At the ML-r2SCAN+rVV10 with HSE06 band edges level, the zinc selenide (100)/terbium oxytelluride (101) heterointerface (remark: 4f levels left out) shows a hole barrier from the film into the substrate of -0.50 eV.
At the ML-r2SCAN+rVV10 with HSE06 band edges level, the rubidium fluoride (100)/cuprous oxide (110) heterointerface shows a hole barrier from the film into the substrate of -4.33 eV.
At the ML-r2SCAN+rVV10 with HSE06 band edges level, the strontium sulfide (100)/thallium chloride (100) heterointerface shows a hole barrier from the film into the substrate of 0.19 eV.
According to ML-r2SCAN+rVV10 with HSE06 band edges, the rhombohedral indium monoselenide (0001)/HoAuSn(100) heterointerface (remark: 4f levels left out) has a hole barrier from the film into the substrate of -1.23 eV.
At the ML-r2SCAN+rVV10 with HSE06 band edges level, I41/amd ScPO4(110) on Fdd2 TiP2S6(100) shows a hole barrier from the film into the substrate of -2.23 eV.
According to ML-r2SCAN+rVV10 with HSE06 band edges, the Ag₂BaGeS₄(100)/tetragonal germanium dioxide (110) heterointerface has a hole barrier from the film into the substrate of 3.02 eV.
According to ML-r2SCAN+rVV10 with HSE06 band edges, the strontium oxide (100)/Sr₃P₂O₈(0001) heterointerface has a hole barrier from the film into the substrate of 1.44 eV.
According to ML-r2SCAN+rVV10 with HSE06 band edges, the cesium oxide (10-14)/aluminum phosphide (110) heterointerface has a hole barrier from the film into the substrate of 1.18 eV.
At the ML-r2SCAN+rVV10 with HSE06 band edges level, R-3c AlF3(01-12) on Pm-3m SrZrO3(100) shows a hole barrier from the film into the substrate of -4.86 eV.
According to ML-r2SCAN+rVV10 with HSE06 band edges, the calcium oxide (100)/barium zirconate (110) heterointerface has a hole barrier from the film into the substrate of 0.93 eV.
At the ML-r2SCAN+rVV10 with HSE06 band edges level, the cadmium diarsenide (100)/silicon(100) heterointerface shows a hole barrier from the film into the substrate of -0.17 eV.
According to ML-r2SCAN+rVV10 with HSE06 band edges, the dicalcium stannide (001)/copper gallium oxide (01-12) heterointerface has a hole barrier from the film into the substrate of 2.15 eV.
According to ML-r2SCAN+rVV10 with HSE06 band edges, P-3m1 Mg3Nb6O11(11-20) on P-4m2 CdZnTe2(100) [zincblende (110)] has a hole barrier from the film into the substrate of 0.47 eV.
At the ML-r2SCAN+rVV10 with HSE06 band edges level, the thallium indium ditelluride (110)/aluminum nitride (10-10) heterointerface shows a hole barrier from the film into the substrate of 1.92 eV.
At the ML-r2SCAN+rVV10 with HSE06 band edges level, R-3 La4Ti3O12(0001) on R-3m Sr2NBr(10-14) shows a hole barrier from the film into the substrate of -2.78 eV.
At the ML-r2SCAN+rVV10 with HSE06 band edges level, Pnma LaLuO3(100) on P4/nmm LiOH(001) shows a hole barrier from the film into the substrate of 1.14 eV.
At the ML-r2SCAN+rVV10 with HSE06 band edges level, R-3m SrCN2(01-12) on F-43m AlP(110) shows a hole barrier from the film into the substrate of -1.94 eV.
According to ML-r2SCAN+rVV10 with HSE06 band edges, the magnesium aluminate (110)/indium antimonide (100) heterointerface has a hole barrier from the film into the substrate of -4.11 eV.
According to ML-r2SCAN+rVV10 with HSE06 band edges, the rubidium chloride (100)/copper gallium sulfide (101) heterointerface has a hole barrier from the film into the substrate of -2.35 eV.
At the ML-r2SCAN+rVV10 with HSE06 band edges level, F-43m CdS(111)B on P-3m1 HfS2(0001) shows a hole barrier from the film into the substrate of 0.94 eV.
At the ML-r2SCAN+rVV10 with HSE06 band edges level, Fm-3m Mg2Si(110) on P3121 Te(10-10) shows a hole barrier from the film into the substrate of -0.10 eV.
According to ML-r2SCAN+rVV10 with HSE06 band edges, the hafnium triselenide (001)/iron digermanide (10-10) [P6₂22] heterointerface has a hole barrier from the film into the substrate of -0.16 eV.
At the ML-r2SCAN+rVV10 with HSE06 band edges level, P-4m2 InGaSb2(001) [zincblende (100)] on Fm-3m LaP(100) shows a hole barrier from the film into the substrate of 0.56 eV.
According to ML-r2SCAN+rVV10 with HSE06 band edges, the Ca₃GeO(121)/indium phosphide (110) heterointerface has a hole barrier from the film into the substrate of 1.22 eV.
According to ML-r2SCAN+rVV10 with HSE06 band edges, the hexagonal cadmium sulfide (11-20)/iron monosilicide (110) heterointerface has a hole barrier from the film into the substrate of -1.24 eV.
According to ML-r2SCAN+rVV10 with HSE06 band edges, P4mm PbTiO3(210) on F-43m GeC(110) has a hole barrier from the film into the substrate of -1.15 eV.
According to ML-r2SCAN+rVV10 with HSE06 band edges, P-3m1 Sm2O2S(0001) on R-3m YOF(0001) (remark: 4f levels left out) has a hole barrier from the film into the substrate of 1.44 eV.
At the ML-r2SCAN+rVV10 with HSE06 band edges level, I41/a CaMoO4(001) on P42/mnm FeGa3(101) shows a hole barrier from the film into the substrate of -3.86 eV.
According to ML-r2SCAN+rVV10 with HSE06 band edges, P42/mnm ZnF2(110) on I4/mmm Ba2ZnN2(101), fit 3 has a hole barrier from the film into the substrate of -5.48 eV.
At the ML-r2SCAN+rVV10 with HSE06 band edges level, the hafnium triselenide (001)/beryllium telluride (111)B heterointerface shows a hole barrier from the film into the substrate of -0.64 eV.
At the ML-r2SCAN+rVV10 with HSE06 band edges level, the ditellurium pentoxide (001)/scandium tantalate (010) heterointerface shows a hole barrier from the film into the substrate of 0.08 eV.
At the ML-r2SCAN+rVV10 with HSE06 band edges level, the barium metasilicate (001)/silicon(100) heterointerface shows a hole barrier from the film into the substrate of -4.13 eV.